Within ML-r²SCAN+rVV10 with HSE06 band edges, ML platinum ditelluride on a Pt3Sn(111) electrode (remark: this method failed a lab check) is found to have an n-type barrier height of 0.86 eV.

Within ML-r2SCAN, HfTiZnAl in P4mm is found to have a ħω_p of 3.99 eV.

A Vac_O center in cubic Fr4ThMo4O16 in Pa-3, cubic was studied in ML-HSE06 (remark: further charges may be stable), where its (+/0) charge transition level above the VBM equals 4.28 eV.

Within ML-r²SCAN on a learned potential's paths, O migration by the vacancy mechanism in LiH5C3O4 in P21/c (charge: -2, path: the easiest) is found to have a migration energy barrier of 0.83 eV.

Within ML-r2SCAN, crystalline NbTaN2 on amorphous ZrO2 (remark: a learned potential made the glass) is found to have a work of separation W_sep without relaxation of 2.14 J m-2.

tetragonal CaAu4Ga8 in I4/mmm, tetragonal was studied in ML-r2SCAN, where its rigidity modulus equals 19.9 GPa.

Within an ML model of a learned potential, a-Ga–As–Sb–Te (10 at.% Ga, 17 at.% As, 10 at.% Sb and 63 at.% Te) is found to have a mass density (ρ) of 5.57 g cm⁻³.

A Ca_S center in cubic PoS2 in Fm-3m, cubic was studied in ML-HSE06 (remark: further charges may be stable), where its (+/0) charge transition level above the VBM equals 1.15 eV.

cubic Ge7Au9F47 in Fd-3m, cubic was studied in ML-r²SCAN+U, where its predicted bandgap energy equals 0.48 eV.

Within ML-r²SCAN+rVV10, a-AlBYGeOx (Al:B:Y:Ge = 73:11:8:8) (remark: a learned potential made the glass) is found to have an E-modulus of 136 GPa.

Within ML-r²SCAN, from the Fermi surface, Ca4Pd6O19 in I23 is found to have a mean plasma energy ħω_p of 0.68 eV.

Within ML-r²SCAN+rVV10, Ba2LaCd2In3Se10 in P-1 is found to have a predicted bandgap energy of 1.84 eV.

A (10-1) slab of monoclinic PbS2 in C2/c, monoclinic was studied in ML-r²SCAN+rVV10, where its ionization potential equals 5.24 eV.

tungsten(110) on Al-terminated lithium aluminate (101) (γ-LiAlO2 structure) was studied in ML-r²SCAN+rVV10 with HSE06 band edges, where its n-type barrier height equals 2.88 eV.

A (01-12) slab of trigonal TiVMn3Sn in P3m1, trigonal was studied in an ML model of the study of adsorption in HSE06 (starting from r²SCAN's structures), where its E_ads of CO (HSE06) equals -2.31 eV.

Within ML-r²SCAN+rVV10, orthorhombic nickel monosilicide (111)/cubic silver phosphate (100) (remark: this method failed a lab check) is found to have a work of separation of 2.32 J m-2.

antimony(0001) on tantalum(V) nitride (011) (pseudobrookite structure) was studied in ML-r²SCAN+rVV10 with HSE06 band edges, where its n-type barrier height equals 0.06 eV.

Within ML-HSE06, Rb3Tl3HgF8 in R-3m is found to have a predicted bandgap energy of 4.27 eV.

trigonal HgRe2O8 in P-3m1, trigonal was studied in ML-r2SCAN, where its rigidity modulus equals 7.6 GPa.

orthorhombic Zr3Rh4Cu in Imm2, orthorhombic was studied in ML-HSE06, where its predicted bandgap energy equals 0.00 eV.

monolayer MoSe2 on Pt3Sn(111) was studied in ML-r²SCAN+rVV10 with HSE06 band edges (remark: this method failed a lab check), where its n-type barrier height equals 0.82 eV.

orthorhombic SrMgGeO4 in Pnma, orthorhombic was studied in ML-r2SCAN, where its direction-averaged phonon thermal conductivity of the isotopically pure crystal at 300 K from the Boltzmann transport equation with r2SCAN equals 4.5 W/(m K).

Within an ML model of a learned potential, a-SiMgTaOx (Si:Mg:Ta = 52:27:21) is found to have a mass density (ρ) of 3.72 g cm⁻³.

Fm-3m CaS(100) on Amm2 La4O4Se3(010), fit 2 was studied in ML-r²SCAN+rVV10 with HSE06 band edges, where its VBM of CaS relative to La4O4Se3 equals -0.36 eV.

CaAl2HfO6 in Pbcn was studied in ML-r2SCAN, where its bulk modulus B_0 equals 140 GPa.

Within ML-r²SCAN+rVV10, a-Ge–Te–Se (43 at.% Ge, 49 at.% Te and 8 at.% Se) (remark: a learned potential made the glass) is found to have a formation energy per atom of 0.03 eV per atom.

Within ML-r²SCAN+U, Ra2Pa2O7 in P-4m2 is found to have a hole eff. mass of 1.88 m₀.

Within ML-r2SCAN, a (110) slab of monoclinic AlVO4 in P21/c, monoclinic is found to have an ionization potential of 8.38 eV.

Y5Si3 in contact with Cd2SeTe(001) was studied in ML-r2SCAN, where its interfacial energy equals -1.34 J m-2.

Within ML-DD-RSH-CAM, F on Te's site in AgCuCdSiTe4 in I-4 (remark: further charges may be stable) is found to have a (+/0) charge transition level above the VBM of 1.31 eV.

ML bismuth telluride on a Td-WTe2 electrode was studied in ML-r²SCAN+rVV10 with HSE06 band edges (remark: this method failed a lab check), where its n-type barrier height equals -0.25 eV.

monoclinic Ga2OsVO6 in C2/c, monoclinic was studied in ML-r²SCAN+U, where its effective mass of electrons equals 7.1 m₀.